Estimated by a model fitted to DFT

monoclinic HfO2, nearest-neighbour configuration of an interstitial Be atom and one Li atom in an interstitial position; ML-estimated HSE06; binding energy in the neutral charge state: 0.47 eV